Estimates for ideal, clean interfaces

According to estimated r2SCAN+rVV10, tetragonal In(101) deposited on hexagonal Ni$_3$N(10$\bar{1}$1) has a work per unit area to separate the interface into two free surfaces of 3.25 J/m2.
According to estimated r2SCAN+rVV10, cubic Ca(110) deposited on cubic Cr(100) has a work per unit area to separate the interface into two free surfaces of 1.65 J/m2.
At the estimated r2SCAN+rVV10 level, cubic Cu(100) deposited on cubic C(111) (remark: this method failed a lab check: work of separation) shows a work per unit area to separate the interface into two free surfaces of 3.85 J/m2.
According to estimated r2SCAN+rVV10, trigonal Ni$_2$In$_3$(10$\bar{1}$0) deposited on hexagonal Nb$_3$Se$_4$(10$\bar{1}$0) has a work per unit area to separate the interface into two free surfaces of 1.51 J/m2.
At the estimated r2SCAN+rVV10 level, cubic ScAl$_3$(110) deposited on cubic Li$_2$Te(111) (remark: this method failed a lab check: work of separation) shows a work per unit area to separate the interface into two free surfaces of 0.71 J/m2.
At the estimated r2SCAN+rVV10 level, Pm-3m PrHg(111) on P42/nmc Nb4O5(100) shows a work per unit area to separate the interface into two free surfaces of 2.77 J/m2.
According to estimated r2SCAN+rVV10, cubic Co$_2$MnAl(100) deposited on hexagonal HfB$_2$(11$\bar{2}$0) has a work per unit area to separate the interface into two free surfaces of 4.58 J/m2.
At the estimated r2SCAN+rVV10 level, cubic LaAlO$_3$(110) deposited on hexagonal GaN(11$\bar{2}$0) shows a work per unit area to separate the interface into two free surfaces of 0.94 J/m2.
At the estimated r2SCAN+rVV10 level, cubic ScSb(100) deposited on cubic MgPd(100) shows a work per unit area to separate the interface into two free surfaces of 2.21 J/m2.
According to estimated r2SCAN+rVV10, rhombohedral AlF$_3$(0001) deposited on tetragonal ZnF$_2$(101) has a work per unit area to separate the interface into two free surfaces of 1.27 J/m2.
According to estimated r2SCAN+rVV10, cubic HfW$_2$(100) deposited on tetragonal ZrO$_2$(100) (remark: this method failed a lab check: work of separation) has a work per unit area to separate the interface into two free surfaces of 2.71 J/m2.
At the estimated r2SCAN+rVV10 level, tetragonal NbIr(100) deposited on hexagonal ThIr$_5$(11$\bar{2}$1) shows a work per unit area to separate the interface into two free surfaces of 5.07 J/m2.